Task: estimate the ML-HSE06 hybrid DFT result for SnScLiO4 (C2/m).
Answer: estimated band gap 5.0 eV

Task: estimate the ML-PBE0 result for Mg12V7WO32 (P1).
Answer: estimated band gap 2.6 eV

Q: What does ML-HSE06 hybrid DFT give for Hg5Cl2 (C2/m)?
A: The estimated band gap is 0.1 eV.

Task: estimate the ML-HSE06 hybrid DFT result for IrNiZnO4 (Imma).
Answer: estimated band gap 0.8 eV